Machine-learning estimates for possibly hypothetical materials (not calculations)

1. triclinic NiFeH6 (space group P-1, No. 2): ML-r2SCAN+U DOS effective mass m_d* of the conduction band 2.7 m_0
2. orthorhombic NaGeP11H3F (space group P21212, No. 18): ML-r2SCAN+rVV10 DOS effective mass m_d* of the conduction band 1.82 m_0
3. orthorhombic S3H2N6O2 (space group P212121, No. 19): ML-r2SCAN+rVV10 DOS effective mass m_d* of the conduction band 6.8 m_0
4. monoclinic antimony pentafluoride (SbF5) (space group Cc, No. 9): ML-r2SCAN+rVV10 DOS effective mass m_d* of the conduction band 0.81 m_0
5. monoclinic Cd2PdF8 (space group C2/m, No. 12): ML-r²SCAN DOS effective mass m_d* of the conduction band 6.7 m_0
6. triclinic K3ThRu3NF19 (space group P-1, No. 2): ML-r²SCAN DOS effective mass m_d* of the conduction band 27 m_0
7. Ca3Br5F (space group Cmmm): ML-r2SCAN+rVV10 DOS effective mass m_d* of the conduction band 0.68 m_0
8. Mg3Fe2SeO9 (space group R-3): ML-r²SCAN DOS effective mass m_d* of the conduction band 4.7 m_0
9. triclinic La5P2I9 (space group P-1, No. 2): ML-r2SCAN+rVV10 DOS effective mass m_d* of the conduction band 2.44 m_0
10. monoclinic Cs5Ba2SiPO10 (space group C2/m, No. 12): ML-r²SCAN DOS effective mass m_d* of the conduction band 0.61 m_0
11. C22H23ClSb2O3 (space group P1): ML-r2SCAN+rVV10 DOS effective mass m_d* of the conduction band 6.2 m_0
12. triclinic Cs2KSbCl6 (space group P-1, No. 2): ML-r2SCAN+rVV10 DOS effective mass m_d* of the conduction band 1.77 m_0
13. rhombohedral Rb3Bi3NpS8 (space group R-3m, No. 166): ML-r2SCAN+rVV10 DOS effective mass m_d* of the conduction band 8.5 m_0
14. monoclinic Ga2Nb4O13 (space group C2/m, No. 12): ML-r²SCAN DOS effective mass m_d* of the conduction band 2.56 m_0
15. cubic Y2Hf2Te7 (space group Fd-3m, No. 227): ML-r²SCAN DOS effective mass m_d* of the conduction band 0.59 m_0
16. orthorhombic actinium oxyfluoride (AcOF) (space group Pna21, No. 33): ML-r2SCAN+rVV10 DOS effective mass m_d* of the conduction band 0.46 m_0
17. trigonal Rb2MgFeH6 (space group P-3m1, No. 164): ML-r²SCAN DOS effective mass m_d* of the conduction band 3.0 m_0
18. triclinic C7H16CuN3O4 (space group P-1, No. 2): ML-r2SCAN+rVV10 DOS effective mass m_d* of the conduction band 12.0 m_0
19. monoclinic Ta7In9Te2O35 (space group P2/c, No. 13): ML-r²SCAN DOS effective mass m_d* of the conduction band 2.7 m_0
20. rhombohedral ZnCaF6 (space group R-3, No. 148): ML-r²SCAN DOS effective mass m_d* of the conduction band 10.9 m_0
21. orthorhombic MgZnMnGeO6 (space group Cmce, No. 64): ML-r2SCAN+U DOS effective mass m_d* of the conduction band 3.5 m_0
22. Rb4ZnP2 (space group R-3m): ML-r2SCAN+rVV10 DOS effective mass m_d* of the conduction band 0.28 m_0
23. C6H6CdN4O4 (space group P-1): ML-r2SCAN+rVV10 DOS effective mass m_d* of the conduction band 8.4 m_0
24. monoclinic Pb2CdO2ICl (space group Cm, No. 8): ML-r2SCAN+rVV10 DOS effective mass m_d* of the conduction band 0.63 m_0
25. rhombohedral Rb3CeTm3Se8 (space group R-3m, No. 166): ML-r2SCAN+rVV10 DOS effective mass m_d* of the conduction band 24.2 m_0
26. rhombohedral Ga2AlRuO6 (space group R3, No. 146): ML-r2SCAN+U DOS effective mass m_d* of the conduction band 9.0 m_0
27. Si18H13N3 (space group P-1): ML-r2SCAN+rVV10 DOS effective mass m_d* of the conduction band 2.26 m_0
28. monoclinic Cs6SI2Cl2 (space group C2/m, No. 12): ML-r2SCAN+rVV10 DOS effective mass m_d* of the conduction band 0.41 m_0
29. rhombohedral CaBi2ScO6 (space group R3, No. 146): ML-r²SCAN DOS effective mass m_d* of the conduction band 2.07 m_0
30. orthorhombic Zr2Fe8Tc4Bi4O27 (space group Ibca, No. 73): ML-r2SCAN+U DOS effective mass m_d* of the conduction band 4.4 m_0
31. trigonal NaTlNiCl6 (space group P-31c, No. 163): ML-r2SCAN+U DOS effective mass m_d* of the conduction band 1.12 m_0
32. N12H8O4 (space group I4/mmm): ML-r2SCAN+rVV10 DOS effective mass m_d* of the conduction band 4.6 m_0